Rough figures, taken from calculations and perturbed at random.

For a complex of Hf-site Y and Hf-site Ta in m-hafnium dioxide, we find the approximate HSE binding energy (> 0 is attractive) for neutral defects to be about 4.6 eV.
If you need the binding energy (> 0 is attractive) for (O_N–O_i)^× from O_N^• + O_i′ for a complex of the O interstitial and N-site O in β-silicon nitride, approximate r²SCAN gives 1.85 eV.
The solute-vacancy binding energy (positive when binding is favorable) for the Pd–vacancy pair moving on the Ti sublattice in Ti (titanium) (P6_3/mmc, hcp), according to approximate r²SCAN, is about 0.11 eV.
At the approximate HSE level, the [0 1 0] migration barrier for migration of the Mn interstitial in InGaZnO4 (IGZO) (P2/m, ordered crystalline, q=+2, unpaired electrons: 5) (remark: In r2SCAN a form with the displaced host atom further from the guest, or the host further rearranged, lies up to 0.4 eV below the lowest compact form) is 0.3 eV.
